# Values estimated by a neural network for possibly hypothetical materials (not first-principles results)

crystal; functional; remark; ΦBn [eV]
Y(10-10)–single-layer SnS interface; ML-r²SCAN+rVV10 with HSE06 band edges; this method failed a lab check; 0.84
Al(100)–single-layer MoSSe (S side down) interface; ML-r²SCAN+rVV10 with HSE06 band edges; this method failed a lab check; 0.39
Tl(0001)–single-layer Bi2Te3 interface; ML-r²SCAN+rVV10 with HSE06 band edges; this method failed a lab check; -0.85
Ni(100)–single-layer arsenene interface; ML-r²SCAN+rVV10 with HSE06 band edges; this method failed a lab check; 0.92